Within ML-GW (G0W0 from r²SCAN), Sn₂YLaK₂O₈ [R3m] is found to have an estimated direct gap Eg,dir with spin-orbit coupling included of 5.0 eV. Within ML-r²SCAN shifted to the HSE06 gap, lithium metagermanate [Cmc2₁] is found to have a direct absorption coefficient at 589 nm of 0 per μm.